Machine-learning estimates, not calculations

We ran estimated HSE06 on Br at a site normally held by Si as a nearest neighbour of the Sn-on-Si substitution in diamond cubic Si (space group Fd-3m) and found that its fixed-charge binding energy for Br_Si(0) + Sn_Si(0) → Br_Si–Sn_Si(0) is 0.33 eV.